Machine-learning estimates, not calculations

ML-estimated HSE predicts that the (O_i–Al_Hf) defect complex in o-hafnia (Pca21) has a binding energy (positive if they attract) (Al_Hf(-1) + O_i(+2) → Al_Hf–O_i(+1)) of 1.55 eV.